Estimated by a model fitted to DFT

Task: estimate the surrogate r2SCAN+rVV10 result for CsCl-type NdZn(100) on cubic LaRh2(100).
Answer: work of separation 3.26 J/m²

Q: What does surrogate r2SCAN+rVV10 give for cubic Ir(111) on orthorhombic LaInO3(110) (remark: this method failed a lab check: work of separation)?
A: The work of separation is 1.59 J/m².

Q: What does surrogate r2SCAN+rVV10 give for P63/mmc Ta2GaC(0001) on P63/m LaBr3(10-10) (remark: this method failed a lab check: work of separation)?
A: The work of separation is 0.73 J/m².

Task: estimate the surrogate r2SCAN+rVV10 result for P6/mmm YSi2(10-11) on Im-3m W(110).
Answer: work of separation 3.77 J/m²

Q: What does surrogate r2SCAN+rVV10 give for tetragonal AgAlSe2(101) on tetragonal K2PtCl4(100)?
A: The work of separation is 0.23 J/m².

Task: estimate the surrogate r2SCAN+rVV10 result for hexagonal Cd(0001) on orthorhombic Pd3Te2(110).
Answer: work of separation 1.55 J/m²

Q: What does surrogate r2SCAN+rVV10 give for orthorhombic PdGe(011) on rhombohedral Sr2NI(0001) (remark: this method failed a lab check: work of separation)?
A: The work of separation is 0.31 J/m².

Q: What does surrogate r2SCAN+rVV10 give for Al(001) on NaCl(001) (remark: this method failed a lab check: a work of adhesion's change between two substrates)?
A: The work of separation is 0.27 J/m².